compound	space group	functional	remark	result
ZrOs2 in contact with AlGaN2 (000-1)	-	ML-r2SCAN with HSE06 band edges	this method failed a lab check	electron barrier 1.4 eV
Al0.75Ga0.25As0.5625P0.4375/In0.5625Al0.4375P interface, (110) orientation, at the in-plane lattice constant of In0.54Al0.46As	-	ML-HSE06+SOC	this method failed a lab check	hole barrier from the first layer into the second 0.2 eV
BaSiP3	P2_1/c, monoclinic	ML-r²SCAN	-	formation energy -0.8 eV/atom
amorphous SiO2/HfO2 interface modified by an oxide layer of 50 at.% Ba and 50 at.% Tl on a cation basis	-	ML-r²SCAN	a learned potential made the glass; this method failed a lab check; the HfO2 is largely crystalline	threshold shift -1.28 V